Approximate values: calculated results with some random noise added.

Estimated electron barrier from the lower sheet into the upper for a bilayer with GaGeTe on top of MoSi₂N₄ (approximate r2SCAN+rVV10 with HSE06 band edges): -0.2 eV.
This section concerns the As_{B}–As_{B} complex in c-BAs, whose transition level above valence band (+3/+2) in approximate HSE is about 0.8 eV.
System: Ni interstitial migration in bixbyite Sc₂O₃ (Ia3̄, neutral charge state); functional: approximate r²SCAN; migration barrier (in all three dimensions): about 1.2 eV.
The short answer is that the approximate r²SCAN segregation energy at the deepest site for Pt solute in Cu at 500 K is -0.43 eV.
Checked the approximate r2SCAN+rVV10 work of separation for Ru (0001) in contact with CaO (001) (remark: this method failed a lab check: a work of adhesion's change between two substrates) and got about 0.83 J/m².
The table lists the approximate r²SCAN lowest energy found relative to the nearest pair (charge +1, 4.21 Å apart) for the V_{O}–N_{O} complex in periclase (MgO) as about 0.50 eV.
Estimated metastable transition level below conduction band (+4/+3) for the La_{Zr}–C_{O} complex in monoclinic HfZrO₄ (Pc, chemically ordered alloy) (remark: the host may rearrange around C_O–La_Zr(+3)) (approximate HSE): about 3.24 eV.
